# Values estimated by a neural network for real and hypothetical materials

amorphous Zr83Y17 oxide
functional: ML-r2SCAN+rVV10
remark: a learned potential made the glass
Young's modulus: 137 GPa

GeSbTe glass (atomic ratio Ge:Sb:Te = 8:18:74)
functional: ML-r2SCAN+rVV10
remark: a learned potential made the glass
Young's modulus: 20.7 GPa

amorphous Zn43Ba41Zr10Ge6 oxide
functional: ML-r2SCAN+rVV10
remark: a learned potential made the glass
Young's modulus: 56 GPa

InGeSiS glass (atomic ratio In:Ge:Si:S = 14:17:5:64)
functional: ML-r2SCAN+rVV10
remark: a learned potential made the glass
Young's modulus: 22.7 GPa

Al₃₆.₇Sr₄.₁O₅₉.₂ glass
functional: ML-r2SCAN+rVV10
remark: a learned potential made the glass
Young's modulus: 135 GPa

Zn–Al–O–N glass (46.5 at.% Zn, 5.7 at.% Al, 32.9 at.% O and 14.8 at.% N)
functional: ML-r2SCAN+rVV10
remark: a learned potential made the glass
Young's modulus: 100 GPa

Si₂₇.₆Zr₄Al₂O₆₆.₃ glass
functional: ML-r2SCAN+rVV10
remark: a learned potential made the glass
Young's modulus: 68 GPa

SeS glass (atomic ratio Se:S = 43:57)
functional: ML-r2SCAN+rVV10
remark: a learned potential made the glass
Young's modulus: 10.6 GPa

In₃₀.₅Zn₉.₂Ga₂.₁O₅₈.₂ glass
functional: ML-r2SCAN+rVV10
remark: a learned potential made the glass
Young's modulus: 107 GPa

amorphous Sb5Te68S27
functional: ML-r2SCAN+rVV10
remark: a learned potential made the glass
Young's modulus: 18.4 GPa

glassy TiB (atomic ratio Ti:B = 74:26)
functional: ML-DFT (r2SCAN)
remark: a learned potential made the glass; the modulus is about 15% above a fully relaxed glass's
Young's modulus: 140 GPa

Si₂₂.₇Al₉.₉Y₂.₈O₆₄.₅ glass
functional: ML-r2SCAN+rVV10
remark: a learned potential made the glass
Young's modulus: 79 GPa

Ta₂₂.₇Pb₈.₄Zr₁.₃O₆₇.₆ glass
functional: ML-r2SCAN+rVV10
remark: a learned potential made the glass
Young's modulus: 66 GPa

SiTeSe glass (atomic ratio Si:Te:Se = 19:62:19)
functional: ML-r2SCAN+rVV10
remark: a learned potential made the glass
Young's modulus: 15.8 GPa

Si–Ti–O–N glass (22.6 at.% Si, 13.8 at.% Ti, 45.2 at.% O and 18.4 at.% N)
functional: ML-r2SCAN+rVV10
remark: a learned potential made the glass
Young's modulus: 116 GPa

amorphous Ge18Sn5Se77
functional: ML-r2SCAN+rVV10
remark: a learned potential made the glass
Young's modulus: 13.8 GPa